Estimates, from a fitted model

# ML-estimated lattice thermal conductivity [W/(m K)]; ML-estimated volume per atom [Å³]; ML-estimated formation enthalpy [eV/atom]; ML-estimated room-temperature thermal conductivity [W/(m K)]
GeSbTe3 | 0.75, 31.3, -0.13, 0.69
OsAl3 | 5.5, 15.64, -0.48, 10.2
SrCd4CuSb4 | 1.0, 27.1, -0.32, 0.95
Ca3HfSb5 | 1.5, 27.4, -0.89, 6.6
InGa2As3 | 13, 24.2, -0.37, 9.0
CdSm6Te2 | 2.1, 29.8, -0.84, 4.02
GeTe0.04Se0.96 | 1.3, 23.5, -0.27, 1.19
Ca0.9212Sr0.0588Fe4Sb12.08 | 1.6, 22.5, -0.19, 1.78
Ba3Sb6SrTe13 | 0.50, 34.6, -0.73, 0.56
Pb0.86Sn0.14S | 0.9, 25.9, -0.49, 0.84
ZnLi2Te2 | 1.7, 24.4, -0.89, 1.87
Sr3Al0.1Ga0.9Sb3 | 1.0, 33.4, -0.97, 1.03
CoSi0.9Ge0.1 | 6.8, 11.29, -0.46, 4.89
GdNi0.8Co0.2Sb | 2.9, 21.3, -0.91, 1.93
Y2HoTe3 | 4.0, 28.4, -1.65, 10.8
BeCu2GeTe4 | 5.5, 25.1, -0.22, 4.27
BaZn8Sb6 | 1.3, 24.9, -0.28, 1.35
Ba0.92Ni4Sb3.96Sn8.04 | 1.9, 22.9, -0.33, 19.2
Ta0.81CoFe0.95Zr0.05 | 10, 13.09, -0.21, 15.0
NaLi0.4Cu3.6Sb2 | 1.0, 18.59, -0.17, 22.0
LiAlS2 | 11, 19.69, -1.50, 10.4
Ca3Ga0.3Al0.7Sb3 | 1.2, 29.3, -0.95, 1.34
Ge0.704Pd1.8731Pt1.26Au0.1629 | 1.5, 14.84, -0.29, 20.6
LaZn2As2 | 3.0, 21.9, -0.82, 2.59
CeMg2.85Pd0.15 (Fm-3m) | 2.1, 25.9, -0.18, 11.5
Ta0.81Co0.92Rh0.08Sb | 2.7, 17.73, -0.33, 3.27
HoPd0.69Ni0.23Sb | 3.6, 22.3, -1.13, 1.98
KPrSiTe4 | 0.68, 35.0, -1.00, 0.72
Ag2MnSnTe4 | 0.8, 31.9, -0.24, 0.88
Cr3GeSbTe7 | 1.1, 26.4, -0.31, 1.02